Estimates, from a fitted model

Q: What is the ML-estimated Debye temperature of Cr2.15Ir5B1.94Si0.06?
A: 481 kelvins.

Q: What is the ML-estimated energy gap of RbLu7S11?
A: 2.19 electron volts.